Estimated by a model fitted to DFT

[ML-estimated HSE06] monoclinic HfO2 [P21/c], complex of a Fe_Hf substitution and a nitrogen interstitial (remark: shallow levels aren't counted): location of ε(0/-1) above the valence band edge = 2.74 eV
[ML-r2SCAN] Al2O3 [C2/m], O-site Se with an adjacent O vacancy, q = 0, θ-phase: migration barrier = 4.32 eV
[estimated HSE06] SiC, In on C moving with a neighbouring V_C in charge state +1, 4H: long-range migration barrier = 6.57 eV
[ML-estimated HSE06] Hf0.5Zr0.5O2 in hafnia's polar orthorhombic form, with Hf and Zr in alternate (001) planes, Na_Hf-Sr_Hf complex: defect-pair binding energy for Na_Hf(-3) + Sr_Hf(-2) → Na_Hf–Sr_Hf(-5) = -0.81 eV
[estimated HSE06] diamond cubic Si [Fd-3m], Co atom occupying a Si site next to an extra, interstitial Li atom: equilibrium binding energy at the conduction band's bottom = 0.8 eV
[ML-estimated HSE06] wurtzite ZnO, Al_Zn substitutional defect with Re substituting for Zn as its nearest neighbour: binding energy when E_F lies at the conduction band's bottom = -0.5 eV